Approximate values from a learned model:

ML-r2SCAN+rVV10 gives monoclinic C8H18Cd2Cl4N2Zn6 [No. 14] a P-wave velocity VP of 3.27 km s⁻¹. ML-r²SCAN gives InZn2TaN4 [Pmn21] a P-wave velocity VP of 5.67 km s⁻¹. ML-r2SCAN+rVV10 gives monoclinic Ni2CrO6 (nickel chromium oxide) [No. 12] a P-wave velocity VP of 5.37 km s⁻¹. ML-r²SCAN predicts that Hf4Zr6GePt2Pb [C2/m] has a P-wave velocity VP of 4.15 km s⁻¹. ML-r²SCAN gives tetragonal CaMnRhSi2 (calcium manganese rhodium silicide) [No. 119] a P-wave velocity VP of 6.30 km s⁻¹. ML-r²SCAN predicts that monoclinic Nd2YbS4 (neodymium ytterbium sulfide) [No. 8] has a P-wave velocity VP of 4.45 km s⁻¹. ML-r²SCAN gives orthorhombic Sc3Pt2In3 intermetallic [No. 63] a P-wave velocity VP of 4.03 km s⁻¹. ML-r²SCAN gives tetragonal Sc2Ag3AuAl4 intermetallic [No. 115] a P-wave velocity VP of 4.68 km s⁻¹. ML-r²SCAN predicts that tetragonal TaNiPd2 intermetallic [No. 139] has a P-wave velocity VP of 5.21 km s⁻¹. ML-r²SCAN predicts that tetragonal NiV8 intermetallic [No. 139] has a P-wave velocity VP of 6.38 km s⁻¹. ML-r²SCAN predicts that tetragonal Sn3GaSc4 intermetallic [No. 121] has a P-wave velocity VP of 4.76 km s⁻¹. ML-r²SCAN gives hexagonal Tm8RhIn3 intermetallic [No. 186] a P-wave velocity VP of 3.45 km s⁻¹. ML-r²SCAN predicts that orthorhombic BaPd3Fe5 intermetallic [No. 63] has a P-wave velocity VP of 4.28 km s⁻¹. ML-r²SCAN gives NpP2IO8 [P-1] a P-wave velocity VP of 3.52 km s⁻¹. ML-r²SCAN gives Sc3AlZn9AgGe3 [P-43m] a P-wave velocity VP of 4.87 km s⁻¹. ML-r2SCAN+rVV10 gives orthorhombic CuCrTe4 (copper chromium telluride) [No. 74] a P-wave velocity VP of 3.19 km s⁻¹. ML-r²SCAN predicts that orthorhombic Y2Mg5Al5Au12 intermetallic [No. 26] has a P-wave velocity VP of 3.82 km s⁻¹. ML-r²SCAN gives Fe3B2 [P4/mbm] a P-wave velocity VP of 7.94 km s⁻¹. ML-r2SCAN+rVV10 gives Rb3KPo2 [P-4m2] a P-wave velocity VP of 2.28 km s⁻¹. ML-r²SCAN predicts that orthorhombic LaTa2Rh intermetallic [No. 63] has a P-wave velocity VP of 3.74 km s⁻¹. ML-r2SCAN+rVV10 gives orthorhombic GaS2 (gallium sulfide) [No. 25] a P-wave velocity VP of 3.90 km s⁻¹. ML-r2SCAN+U predicts that monoclinic Ce3Hf2Ni6Te3O22 [No. 7] has a P-wave velocity VP of 5.32 km s⁻¹. ML-r²SCAN predicts that tetragonal MnAl3 intermetallic [No. 136] has a P-wave velocity VP of 7.39 km s⁻¹. ML-r²SCAN gives tetragonal Sc3TaAl4 intermetallic [No. 123] a P-wave velocity VP of 5.96 km s⁻¹.